Estimated by a model fitted to DFT

compound  space group  case  theory  remark  result
monoclinic HfO<sub>2</sub>  P2<sub>1</sub>/c  Nb atom occupying a Hf lattice site next to a Fe atom occupying a Hf lattice site  estimated HSE06  shallow levels aren't counted  acceptor level (0/-1) above E<sub>v</sub> 3.05 eV
zinc-blende GaSb  F-43m  Ni atom occupying a Ga lattice site next to a Ca atom occupying a Ga lattice site  surrogate HSE06  shallow levels aren't counted  double acceptor level (-1/-2) above E<sub>v</sub> 0.18 eV
hafnon (HfSiO<sub>4</sub>)  -  missing Hf atom next to a missing Hf atom  ML-HSE06  shallow levels aren't counted  transition level (-2/-4) above E<sub>v</sub> 2.36 eV
wurtzite GaN  P63mc  F on N's site next to Hf on Ga's site  surrogate HSE06  shallow levels aren't counted  transition level (+3/+1) above E<sub>v</sub> 1.89 eV
monoclinic ZrO<sub>2</sub>  -  Nb atom occupying a Zr lattice site next to an As atom occupying an O lattice site  ML-predicted HSE06  shallow levels aren't counted  transition level (+6/+4) above E<sub>v</sub> 1.63 eV
zincite (ZnO)  -  Si atom occupying a Zn lattice site next to a Fe atom occupying a Zn lattice site  surrogate HSE06  shallow levels aren't counted  triple donor level (+3/+2) above E<sub>v</sub> 0.82 eV
β-SiC  -  Cr in an interstitial position next to an O atom occupying a C lattice site  ML-estimated HSE06  shallow levels aren't counted  donor level (+1/0) above E<sub>v</sub> 1.98 eV
2H-WS<sub>2</sub>  -  Ti atom occupying a W lattice site next to a Ta atom occupying a W lattice site  surrogate HSE06  shallow levels aren't counted  triple acceptor level (-2/-3) above E<sub>v</sub> 1.24 eV